(001)-oriented monoclinic Cu5Rh surface (space group #12) by an ML model of the study of adsorption in HSE06 (starting from r2SCAN's structures) → E_ads(H) from HSE06 -0.42 eV
monoclinic AlYbO3 (space group #9) by ML-r²SCAN (remark: without LO-TO splitting) → highest phonon wavenumber at q = 0 (without LO–TO splitting) 809 cm^-1
amorphous Mg52Na20Zr18Hf10 oxide by ML-r²SCAN (remark: a learned potential made the glass) → low-frequency dielectric constant 13.4
Ba3In9GaO18 (space group P1) by ML-r2SCANh → high-frequency relative permittivity 3.89
amorphous 52.7Ta2O5-45TiO2-2.3Nb2O5 (mol%) by ML-r2SCAN+rVV10 (remark: a learned potential made the glass) → modulus of elasticity in tension 96 GPa
(310)-oriented cubic Co4Ba3O12 surface (space group #229) by ML-r²SCAN → E_surf 0.52 J/m²
tetragonal Os2Mo2N (space group #123) by ML-r²SCAN → ΔHf -0.10 eV atom⁻¹
amorphous 61.1SnO2-21.8ZrO2-13.5HfO2-3.6In2O3 (mol%) by ML-r2SCAN+rVV10 (remark: a learned potential made the glass) → formation energy per atom -2.40 eV atom⁻¹
amorphous 75.8HfO2-24.2Y2O3 (mol%) by ML-r2SCAN+rVV10 (remark: a learned potential made the glass) → mass density ρm 7.88 g/cc
silver niobate–lead metastannate heterointerface, pseudomorphic on MgTiO3(001) by an ML model of a dielectric-dependent hybrid + spin-orbit coupling (remark: this method failed a lab check) → conduction band offset Ec(second layer) − Ec(first layer) 0.71 eV
nickel disilicide (110) contact to 1L-MoSe2 by ML-r2SCAN+rVV10 → work of adhesion W_adh for rigid separation 0.37 J/m²
V3B4 (001) [Immm] deposited on phosphorus (010) [Cmce] by ML-r2SCAN+rVV10 (remark: this method failed a lab check) → work of separation 3.06 J/m²
Cr(110) on SrO(110) (rock salt structure) by ML-r2SCAN+rVV10 (remark: this method failed a lab check) → work of separation 1.84 J/m²
La0.5Bi0.5ScO3/LaScO3 on LaSc0.5In0.5O3(001) by an ML model of a dielectric-dependent hybrid + spin-orbit coupling (remark: this method failed a lab check) → valence band offset Ev(first layer) − Ev(second layer) 0.67 eV
AlSb/In0.375Ga0.625As0.25Sb0.75 on ZnTe(110) by ML-HSE06 + spin-orbit coupling (remark: this method failed a lab check) → conduction band offset Ec(second layer) − Ec(first layer) -0.70 eV
amorphous SiO2/HfO2 with a mixed-oxide dipole layer (75% Ag, 25% Zr) by ML-r²SCAN (remark: a learned potential made the glass; this method failed a lab check; the HfO2 is largely crystalline) → threshold voltage shift -0.843 V